| Crystal | Symmetry | Case | Method | Formation energy [eV] |
|---|---|---|---|---|
| CuSe2 | Pa-3 | neutral Cu vacancy, Cu-rich | ML-DFT-r2SCAN | 0.73 |